Surrogate-model predictions

We ran ML-r2SCAN+rVV10 on orthorhombic NiSi(011) on a rock-salt KF(100) substrate (remark: this method failed a lab check: work of separation) and found that its work of separation (WoS) is 0.6 J/m2.

When cubic CoSi(100) on an ε-Cu15Si4(100) substrate is calculated with ML-r2SCAN+rVV10, the work of separation (WoS) is 3 J/m2.

When P-3m1 Sb2Te(0001) on Pmmn Cu3Ge(100) is calculated with ML-r2SCAN+rVV10, the work of separation (WoS) is 1 J/m2.

We ran ML-r2SCAN+rVV10 on K(110)/B-ended ZrB2(0001) (aluminium diboride type) (remark: this method has passed no lab check, and failed one on pairs that react) and found that its interfacial cleavage energy is 2.1 J/m2.